Machine-learning estimates, not calculations

Task: estimate the ML-r2SCAN+rVV10 result for Ag (100) [Fm-3m] with an YGe (111) [Cmcm] overlayer.
Answer: work of separation per unit area 1.84 J m⁻²